Values estimated by a neural network for known or invented materials (not first-principles results)

ML-r²SCAN+rVV10 with HSE06 band edges gives 1L BiOI contacted by Ag(110) (remark: this method failed a lab check) an electron barrier height of -0.61 eV. ML-r²SCAN+rVV10 with HSE06 band edges gives 1L PdSe₂ contacted by Ca₂N (remark: this method failed a lab check) an electron barrier height of 0.94 eV. ML-r²SCAN+rVV10 with HSE06 band edges predicts that 1L arsenene contacted by Bi(0001) (remark: this method failed a lab check) has an electron barrier height of 0.52 eV. ML-r²SCAN+rVV10 with HSE06 band edges gives 1L GeS contacted by Sn(100) (remark: this method failed a lab check) an electron barrier height of 1.02 eV. ML-r²SCAN+rVV10 with HSE06 band edges gives 1L GaSe contacted by 1T-TaS₂ (remark: this method failed a lab check) an electron barrier height of 1.79 eV. ML-r²SCAN+rVV10 with HSE06 band edges gives monolayer Sb2Te3 on Td-MoTe2 (remark: this method failed a lab check) an electron barrier height of 0.32 eV. ML-r²SCAN+rVV10 with HSE06 band edges predicts that 1L GeS contacted by Mo(111) (remark: this method failed a lab check) has an electron barrier height of 1.08 eV. ML-r²SCAN+rVV10 with HSE06 band edges predicts that monolayer GeS on ZrN(100) (remark: this method failed a lab check) has an electron barrier height of 0.38 eV. ML-r²SCAN+rVV10 with HSE06 band edges gives 1L MoS₂ contacted by W(111) (remark: this method failed a lab check) an electron barrier height of 0.72 eV. ML-r²SCAN+rVV10 with HSE06 band edges predicts that monolayer arsenene on Ru(10-11) (remark: this method failed a lab check) has an electron barrier height of 0.92 eV. ML-r²SCAN+rVV10 with HSE06 band edges gives monolayer PtTe2 on Pb(100) (remark: this method failed a lab check) an electron barrier height of 0.66 eV. ML-r²SCAN+rVV10 with HSE06 band edges gives 1L SnO contacted by Cu(110) (remark: this method failed a lab check) an electron barrier height of 1.64 eV. ML-r²SCAN+rVV10 with HSE06 band edges gives 1L Sb₂Te₃ contacted by Pb(110) (remark: this method failed a lab check) an electron barrier height of -0.25 eV. ML-r²SCAN+rVV10 with HSE06 band edges predicts that 1L PtS₂ contacted by Fe(110) (remark: this method failed a lab check) has an electron barrier height of 1.30 eV. ML-r²SCAN+rVV10 with HSE06 band edges predicts that monolayer InSe on Sc(0001) (remark: this method failed a lab check) has an electron barrier height of 0.91 eV. ML-r²SCAN+rVV10 with HSE06 band edges gives 1L SnS₂ contacted by NbC(100) (remark: this method failed a lab check) an electron barrier height of 0.14 eV. ML-r²SCAN+rVV10 with HSE06 band edges gives monolayer GaS on Tl(10-10) (remark: this method failed a lab check) an electron barrier height of 0.36 eV. ML-r²SCAN+rVV10 with HSE06 band edges gives 1L SnS₂ contacted by Ti₂CCl₂ (remark: this method failed a lab check) an electron barrier height of 0.25 eV. ML-r²SCAN+rVV10 with HSE06 band edges predicts that monolayer MoSSe (Se side down) on RhTe2 (remark: this method failed a lab check) has an electron barrier height of 1.19 eV. ML-r²SCAN+rVV10 with HSE06 band edges gives 1L PtS₂ contacted by 1T-TaS₂ (remark: this method failed a lab check) an electron barrier height of 0.96 eV. ML-r²SCAN+rVV10 with HSE06 band edges predicts that 1L HfSe₂ contacted by Mg(101̄0) (remark: this method failed a lab check) has an electron barrier height of 0.16 eV. ML-r²SCAN+rVV10 with HSE06 band edges predicts that 1L Bi₂Se₃ contacted by Pd(110) (remark: this method failed a lab check) has an electron barrier height of -0.43 eV. ML-r²SCAN+rVV10 with HSE06 band edges predicts that 1L SnSe contacted by NiSi₂(111) (remark: this method failed a lab check) has an electron barrier height of 0.82 eV. ML-r²SCAN+rVV10 with HSE06 band edges predicts that 1L HfSe₂ contacted by Al(111) (remark: this method failed a lab check) has an electron barrier height of 0.21 eV.